compound; symmetry; case; functional; remark; result
amorphous Sr40S40Y20 oxide; -; -; an ML model of a learned potential; -; density 4.07 g/cc
C12H10N2PtS2; C2/c; -; ML-r2SCAN+rVV10; -; bulk modulus B 13.4 GPa
AlMoF6; Fm-3m; -; ML-r2SCAN+U; -; electron effective mass 1.55 m0
YScO3/BiScO3 on Ba0.5Ca0.5TiO3(001); -; -; an ML model of a dielectric-dependent hybrid + SOC; this method failed a lab check; valence-band offset (YScO3 minus BiScO3) -1.01 eV
amorphous As45In40C15 oxide; -; -; ML-r2SCAN; a learned potential made the glass; static dielectric constant 10.7
MnSe2; P63/mmc; interstitial Mn; ML-HSE06; further charges may be stable; charge-state transition level (+/0) referenced to the VBM 0.44 eV
Al15In15Co17Sb17; Fm-3m; -; ML-r2SCAN; -; plasma energy ħω_p 1.84 eV
MgTi2O5(001) [Cmcm] with an InPO4(011) [Cmcm] overlayer, fit 2; -; -; ML-r2SCAN+rVV10 with HSE06 band edges; -; valence-band offset (InPO4 minus MgTi2O5) -0.54 eV